{"compound": "Cr(110) on top of Al-terminated AlB2(10−14)", "method": "ML-r²SCAN+rVV10", "remark": "this method failed a lab check", "work of separation [J/m²]": 3.51}
{"compound": "Sn(100) on top of TaC(001)", "method": "ML-r²SCAN+rVV10", "remark": "this method failed a lab check", "work of separation [J/m²]": 1.19}
{"compound": "Hf(0001) on top of Na2O(111)", "method": "ML-r²SCAN+rVV10", "remark": "this method failed a lab check", "work of separation [J/m²]": 0.54}
{"compound": "Pd(111) on top of ZrC(001)", "method": "ML-r²SCAN+rVV10", "remark": "this method failed a lab check", "work of separation [J/m²]": 3.24}
{"compound": "Pt3Sn(111) on top of WO2(111)", "method": "ML-r²SCAN+rVV10", "remark": "this method failed a lab check", "work of separation [J/m²]": 1.79}
{"compound": "NiAl(110) on top of NaTaO3(001)", "method": "ML-r²SCAN+rVV10", "remark": "this method failed a lab check", "work of separation [J/m²]": 1.01}
{"compound": "Sb(0001) on top of Zr-terminated SrZrO3(101)", "method": "ML-r²SCAN+rVV10", "remark": "this method failed a lab check", "work of separation [J/m²]": 0.41}
{"compound": "Pt(111) on top of TiC(110)", "method": "ML-r²SCAN+rVV10", "remark": "this method failed a lab check", "work of separation [J/m²]": 4.93}
{"compound": "Ni(001) on top of WC-terminated W2C(110)", "method": "ML-r²SCAN+rVV10", "remark": "this method failed a lab check", "work of separation [J/m²]": 4.61}
{"compound": "V(110) on top of B-terminated TaB2(0001)", "method": "ML-r²SCAN+rVV10", "remark": "this method failed a lab check", "work of separation [J/m²]": 5.81}
{"compound": "TiAl(101) on top of CoSi(001)", "method": "ML-r²SCAN+rVV10", "remark": "this method failed a lab check", "work of separation [J/m²]": 3.69}
{"compound": "Cu3Au(111) on Al2O3(0001) (corundum structure)", "method": "ML-r²SCAN+rVV10", "remark": "this method failed a lab check", "work of separation [J/m²]": 1.14}